Surrogate-model predictions

monoclinic HfO2 (space group P21/c), one C atom in an interstitial position next to W substituting for Hf by ML-HSE06 (remark: shallow levels aren't counted) -> thermodynamic -2/-3 level above the valence band 5.13 eV
HfZrO4 (space group Pc), complex of a Sr atom occupying a Zr site and substitutional Ta on the Hf sublattice, an ordered alloy by ML-predicted HSE06 (remark: shallow levels aren't counted) -> transition level above valence band (-1/-2) 4.95 eV